{"compound": "BaAu2F8", "space_group": "R32", "method": "ML-r²SCAN+rVV10", "m_h* [m₀]": 11.6}
{"compound": "NaSrSnNbO6", "space_group": "F-43m", "method": "ML-r²SCAN+rVV10", "m_h* [m₀]": 2.07}